Output of a DFT surrogate for possibly hypothetical materials (not first-principles results):

Sr5O2(NbO4)2 in P-1, (01-2) surface plane by ML-r²SCAN+U => surface energy per unit area 0.78 J m⁻²